Surrogate-model predictions

ML-r2SCAN+rVV10 run on tetragonal TaAs(001)/δ-NbN(100) junction finished: ideal work of separation (W_sep) = 2.7 J/m2
ML-r2SCAN+rVV10 run on Rh(111) on GaPO4(01−12) (berlinite structure) (remark: this method failed a lab check: a work of adhesion's change between two substrates) finished: separation work = 1.2 J/m2
ML-r2SCAN+rVV10 run on hexagonal Cd(0001)/cubic CoSi2(111) junction finished: ideal work of separation (W_sep) = 1.5 J/m2
ML-r2SCAN+rVV10 run on cubic LaSb(100)/fcc Pt(111) junction finished: ideal work of separation (W_sep) = 2.8 J/m2
ML-r2SCAN+rVV10 run on hexagonal MoC(10-10)/monoclinic Nb2O5(100) junction (remark: this method failed a lab check: work of separation) finished: ideal work of separation (W_sep) = 1.3 J/m2
ML-r2SCAN+rVV10 run on kesterite Cu2ZnSnS4(100)/monoclinic HfSe3(001) junction finished: ideal work of separation (W_sep) = 0.2 J/m2
ML-r2SCAN+rVV10 run on Fd-3m Ge(100) on Fm-3m YN(100) finished: ideal work of separation (W_sep) = 1.2 J/m2
ML-r2SCAN+rVV10 run on hexagonal MnAs(10-10)/B2 HoMg(100) junction finished: ideal work of separation (W_sep) = 2.7 J/m2
ML-r2SCAN+rVV10 run on CsCl-type PrHg(100)/cubic GeTe(100) junction (remark: this method failed a lab check: work of separation) finished: ideal work of separation (W_sep) = 2.3 J/m2
ML-r2SCAN+rVV10 run on Rh(111) on VB(101) (remark: this method has passed no lab check, and failed one on pairs that react) finished: separation work = 4.8 J/m2
ML-r2SCAN+rVV10 run on Fm-3m CoSi2(110) on C2221 Y3TaO7(100) (remark: this method failed a lab check: work of separation) finished: ideal work of separation (W_sep) = 1.2 J/m2
ML-r2SCAN+rVV10 run on perovskite Ti3AlC(100)/cubic LaS(100) junction finished: ideal work of separation (W_sep) = 2.1 J/m2
ML-r2SCAN+rVV10 run on cubic CoSi(100)/hexagonal Ru(0001) junction finished: ideal work of separation (W_sep) = 4.2 J/m2
ML-r2SCAN+rVV10 run on Fm-3m TaC(100) on Fdd2 Ba3P4(100) (remark: this method failed a lab check: work of separation) finished: ideal work of separation (W_sep) = 1 J/m2
ML-r2SCAN+rVV10 run on P63/mmc Os(10-11) on Pm-3m HoTl(100) finished: ideal work of separation (W_sep) = 4.2 J/m2
ML-r2SCAN+rVV10 run on Pt3Sn(111) on TaC(110) (rock salt structure) (remark: this method has passed no lab check, and failed one on pairs that react) finished: separation work = 4.1 J/m2
ML-r2SCAN+rVV10 run on antifluorite K2S(110)/cubic Cu3NbS4(100) junction finished: ideal work of separation (W_sep) = 0.9 J/m2
ML-r2SCAN+rVV10 run on rhombohedral MoB2(10-14)/orthorhombic BaCl2(001) junction (remark: this method failed a lab check: work of separation) finished: ideal work of separation (W_sep) = 0.8 J/m2
ML-r2SCAN+rVV10 run on tetragonal NdOBr(001)/cubic NaCl(100) junction finished: ideal work of separation (W_sep) = 0.3 J/m2
ML-r2SCAN+rVV10 run on cubic LaPt2(110)/hexagonal HfB2(10-11) junction finished: ideal work of separation (W_sep) = 3.2 J/m2
ML-r2SCAN+rVV10 run on antifluorite Ir2P(110)/cubic YB6(110) junction finished: ideal work of separation (W_sep) = 4.2 J/m2
ML-r2SCAN+rVV10 run on tetragonal K2UO4(001)/tetragonal BiOI(001) junction finished: ideal work of separation (W_sep) = 0.2 J/m2
ML-r2SCAN+rVV10 run on cubic Cu3TaSe4(100)/cubic BeSe(100) junction finished: ideal work of separation (W_sep) = 0.6 J/m2
ML-r2SCAN+rVV10 run on hexagonal Pt2Ge(10-11)/monoclinic ScTaO4(11-1) junction (remark: this method failed a lab check: work of separation) finished: ideal work of separation (W_sep) = 1.1 J/m2